In place of calculations or measurements, all entries below give a machine-learned model's estimate of what the named method would yield. Some random noise has been added.

The binding energy (positive if bound) for neutral pair from neutral constituents that ML-predicted HSE assigns to the Co_Si–N_C center in 4H-SiC is 3.53 eV.
We report the ML-predicted HSE binding energy (positive if they attract) (between neutral defects) for a vacancy of O next to Te on O's site in monoclinic ZrO2 (P21/c) as about 0.99 eV.
Applied to the O_S–Nb_Zn complex in zincblende ZnS (No. 216), ML-predicted HSE gives the pair binding energy for neutral defects (energy released on pairing) as 1.6 eV.
If you need the binding energy (neutral defects, positive if bound) for a substitutional Ba impurity at the Y site neighboring interstitial N in cubic Y2O3 (Ia-3), ML-predicted HSE gives 1.5 eV.
For a substitutional arsenic impurity at the cadmium site adjacent to a substitutional silicon impurity at the cadmium site (As(Cd)–Si(Cd)) in cadmium(II) telluride, ML-predicted HSE gives the binding energy E_b (neutral pair from neutral constituents, positive = bound) as 0.5 eV.
In the case of a complex of a titanium interstitial and chromium replacing hafnium in orthorhombic HfO2 (#29), the binding energy (neutral pair from neutral constituents, positive means attraction) from ML-predicted HSE is 6.8 eV.
For the binding energy for neutral defects (energy cost of separating the pair) for the complex formed by copper in an interstitial position and vanadium in an interstitial position in monoclinic HfO₂ (P2₁/c, monoclinic), the ML-predicted HSE value is about 0.4 eV.
This section concerns B in an interstitial position paired with a substitutional S impurity at the O site in monoclinic HfO₂ (P2₁/c, monoclinic), whose pair binding energy for neutral defects (energy cost of separating the pair) in ML-predicted HSE is about 0.44 eV.
For the (Fe$_\text{i}$–Nb$_\text{i}$) defect complex in 2H-molybdenum disulfide (P6$_3$/mmc, no. 194), the pair binding energy for neutral pair from neutral constituents (energy cost of separating the pair) at the ML-predicted HSE level of theory is about 1.6 eV.
The association energy (positive if bound) for neutral pair from neutral constituents for Na on Ti's site next to Y on Ti's site in rutile TiO2 (P42/mnm), according to ML-predicted HSE, is about -1.0 eV.
In the ML-predicted HSE description of a bismuth dopant on an arsenic site complexed with a lanthanum dopant on an indium site in CuAu-I ordered In0.5Ga0.5As (P-4m2, alloy in an ordered configuration), the E_bind (> 0 is attractive) for neutral pair from neutral constituents is 0.9 eV.
Applied to Be on Ce's site next to Se on O's site in ceria (CeO2) (Fm-3m), ML-predicted HSE gives the Eb (neutral defects, positive = bound) as 2.5 eV.
